* NiRh<sub>3</sub>Si<sub>8</sub> (space group Pm-3m, no. 221): ML-r²SCAN ε″ (interband, 2 eV) 7.7
* NbRh<sub>14</sub>Sb (space group P4/mmm, no. 123): ML-r²SCAN ε″ (interband, 2 eV) 32.5
* Mn<sub>3</sub>Co<sub>4</sub>Au (space group I4/mmm, no. 139): ML-r²SCAN ε″ (interband, 2 eV) 22.0
* ZrCu2Ga2 (space group I4/mmm): ML-r²SCAN ε″ (interband, 2 eV) 12.9
* V<sub>7</sub>CrGa<sub>2</sub>Ag<sub>14</sub>Ru<sub>17</sub>Au<sub>14</sub> (space group C2/m, no. 12): ML-r²SCAN ε″ (interband, 2 eV) 30.0
* Cs<sub>3</sub>Pa<sub>2</sub>Se<sub>5</sub>F<sub>2</sub> (space group Cmmm, no. 65): ML-r²SCAN+rVV10 ε″ (interband, 2 eV) 0.446
* Tb<sub>2</sub>RhPt<sub>3</sub>Ge<sub>4</sub> (space group P-4m2, no. 115): ML-r²SCAN ε″ (interband, 2 eV) 15.0
* Mg<sub>3</sub>WRh<sub>4</sub> (space group I4/mmm, no. 139): ML-r²SCAN ε″ (interband, 2 eV) 24.6
* Mn<sub>3</sub>Co<sub>4</sub>Ge (space group I4/mmm, no. 139): ML-r²SCAN ε″ (interband, 2 eV) 12.6
* RhPtGa<sub>2</sub> (space group P4/mmm, no. 123): ML-r²SCAN ε″ (interband, 2 eV) 11.9
* La<sub>2</sub>YScTi<sub>4</sub> (space group P2/m, no. 10): ML-r²SCAN+rVV10 ε″ (interband, 2 eV) 22.9
* Sc3Ag2F2 (space group C2/m): ML-r²SCAN ε″ (interband, 2 eV) 11.2
* YScZn4 (space group F-43m): ML-r²SCAN ε″ (interband, 2 eV) 10.7
* GaGeTe<sub>3</sub> (space group Cmc2<sub>1</sub>, no. 36): ML-r²SCAN+rVV10 ε″ (interband, 2 eV) 7.9
* Ca<sub>3</sub>Cu<sub>2</sub>Ni<sub>4</sub> (space group C2/m, no. 12): ML-r²SCAN ε″ (interband, 2 eV) 15.1
* Zr2V5Te2S11 (space group Cm): ML-r²SCAN+rVV10 ε″ (interband, 2 eV) 8.6
* Na2Au3Bi5 (space group Cmc21): ML-r²SCAN+rVV10 ε″ (interband, 2 eV) 24.4
* InGa<sub>18</sub>CuAg<sub>2</sub>Sn<sub>2</sub> (space group P4mm, no. 99): ML-r²SCAN ε″ (interband, 2 eV) 24.9
* LiPuNS (space group R-3m, no. 166): ML-r²SCAN ε″ (interband, 2 eV) 3.03
* Bi<sub>8</sub>GaSi<sub>2</sub> (space group Immm, no. 71): ML-r²SCAN ε″ (interband, 2 eV) 29.8
* VYAgZn (space group F-43m): ML-r²SCAN ε″ (interband, 2 eV) 13.8
* Y<sub>4</sub>PdS<sub>2</sub>Se (space group P2/m, no. 10): ML-r²SCAN+rVV10 ε″ (interband, 2 eV) 7.0
* Ta<sub>8</sub>Nb<sub>5</sub>Fe<sub>15</sub>Pt<sub>20</sub> (space group C2/m, no. 12): ML-r²SCAN ε″ (interband, 2 eV) 27.1
* Y<sub>4</sub>Co<sub>3</sub>Sn (space group P4/mmm, no. 123): ML-r²SCAN ε″ (interband, 2 eV) 17.5
* Sc2CoPdC (space group P4/mmm): ML-r²SCAN ε″ (interband, 2 eV) 13.4
* Ta<sub>4</sub>VTe<sub>5</sub> (space group P4/mmm, no. 123): ML-r²SCAN ε″ (interband, 2 eV) 14.1
* AcTiGe<sub>3</sub> (space group P6<sub>3</sub>/mmc, no. 194): ML-r²SCAN ε″ (interband, 2 eV) 21.6
* TaBe<sub>2</sub>Ca (space group P4/mmm, no. 123): ML-r²SCAN ε″ (interband, 2 eV) 14.1
* Sc2Ir2Zn (space group Immm): ML-r²SCAN ε″ (interband, 2 eV) 15.1
* ScCoPtSi (space group F-43m): ML-r²SCAN ε″ (interband, 2 eV) 20.4
* Sr<sub>2</sub>SnBi<sub>4</sub> (space group I4/mmm, no. 139): ML-r²SCAN+rVV10 ε″ (interband, 2 eV) 8.0
* Ni<sub>12</sub>Zn<sub>3</sub>Al (space group P4/mmm, no. 123): ML-r²SCAN ε″ (interband, 2 eV) 20.0